* NpCeSr2Ba2Rb4S12 (C2/m): ML-r2SCAN average electron effective mass 18.8 m_0
* VAg3Se2Te2 (Cmm2): ML-r²SCAN+rVV10 average electron effective mass 4.1 m_0
* CaCdGaSb3Se8 (P21): ML-r2SCAN average electron effective mass 0.44 m_0
* Cs8Pb3Sn2S4 (cesium lead tin sulfide) (P1): ML-r²SCAN+rVV10 average electron effective mass 1.01 m_0
* AlCaSbTe (P63mc): ML-r²SCAN+rVV10 average electron effective mass 0.36 m_0
* WFeSrBaO6 (Cm): ML-r²SCAN+U average electron effective mass 2.08 m_0
* NaSeH·H2O (C2/m): ML-r²SCAN+rVV10 average electron effective mass 0.39 m_0
* LiAgGa2Se4 (lithium silver gallium selenide) (I-4): ML-r²SCAN+rVV10 average electron effective mass 0.183 m_0